Surrogate-model predictions

We ran ML-estimated HSE06 on the nearest-neighbour configuration of Se substituting for O and S at a site normally held by O in bixbyite Y2O3 (remark: shallow levels aren't counted) and found that its transition level above valence band (+6/+4) is 0.32 eV.

When the nearest-neighbour configuration of Hf on the O sublattice and La at a site normally held by Hf in monoclinic HfO2 is calculated with ML-estimated HSE06 (remark: shallow levels aren't counted), the thermodynamic -1/-2 level above the valence band is 5.09 eV.

We ran ML-predicted HSE06 on a K_i interstitial beside substitutional Y on the Si sublattice in quartz (SiO2) (P3221) (remark: shallow levels aren't counted) and found that its (+1/0) level measured from the valence band maximum is 1.34 eV.

When an extra, interstitial Mn atom beside a Si_Ge substitution in germanium is calculated with ML-predicted HSE06 (remark: shallow levels aren't counted), the position of the +2/+1 level above the VBM is 0.17 eV.

We ran surrogate HSE06 on a complex of Cu in place of one Zn atom and La in place of one Zn atom in wurtzite ZnO (remark: shallow levels aren't counted) and found that its +1/0 ionization level above the VBM is 2.23 eV.

When a complex of germanium on the zinc site and tantalum at a zinc site in zinc-blende ZnTe is calculated with ML-HSE06 (remark: shallow levels aren't counted), the +3/+1 level relative to the VBM is 0.53 eV.

When the Cu interstitial in the first coordination shell of O on the Si sublattice in 3C-SiC is calculated with ML-estimated HSE06 (remark: shallow levels aren't counted), the ε(+1/0) − E_V is 2.04 eV.

We ran ML-HSE06 on a N atom at an interstitial site paired with interstitial O in bulk 2H-MoS2 (remark: shallow levels aren't counted) and found that its +1/0 ionization level above the VBM is 0.8 eV.

We ran estimated HSE06 on a complex of interstitial Cu and interstitial Mn in silicon (remark: shallow levels aren't counted) and found that its thermodynamic +1/0 level above the valence band is 0.7 eV.

When La occupying one Zr site in the first coordination shell of Mg occupying one Zr site in Hf0.5Zr0.5O2 in hafnia's polar orthorhombic form, with Hf and Zr in alternate (001) planes is calculated with ML-predicted HSE06 (remark: shallow levels aren't counted), the transition level above valence band (0/-1) is 0.96 eV.

When one Ti atom in place of a host Si atom paired with one As atom in place of a host Si atom at nearest-neighbour distance in hafnon, HfSiO4 is calculated with ML-HSE06 (remark: shallow levels aren't counted), the +1/0 level relative to the VBM is 4.4 eV.

When a Ni atom at an interstitial site beside Ba in place of one Zr atom in monoclinic ZrO2 is calculated with ML-predicted HSE06 (remark: shallow levels aren't counted), the ε(+2/+1) − E_V is 1.11 eV.